These calculated values have been blurred a little, so none is exact

* cubic In2O3, Si replacing an In atom paired with interstitial F: approximate HSE06 (remark: the host may rearrange around Si_In–F_i(+1); Si_In–F_i can rearrange into a lower defect; F_i can rearrange into a lower defect) binding energy (positive if they attract) (Si_In(+1) + F_i(0) → Si_In–F_i(+1)) 0.99 eV